| Formula | Symmetry | Theory | Estimated band gap [eV] |
|---|---|---|---|
| InAgIF | R3m | ML-hybrid DFT (HSE06) | 1.73 |
| Ta4W2Al3C3 | Pmm2 | ML-hybrid DFT (HSE06) | 0.00 |
| LaRb3Br6 | P21/c | ML-G0W0 with spin-orbit coupling | 7.45 |
| Hg2SnCu4GeSe8 | Pmn21 | ML-DD-RSH-CAM with spin-orbit coupling | 0.67 |
| Mo6MgSe8 | P-1 | ML-hybrid DFT (HSE06) | 0.08 |
| Si5H10Br2O2 | Cc | ML-hybrid DFT (HSE06) | 5.37 |
| Pd2MnCa2O8 | C2/m | ML-hybrid DFT (HSE06) | 2.91 |
| BaTa2N4 | Cc | ML-hybrid DFT (HSE06) | 3.69 |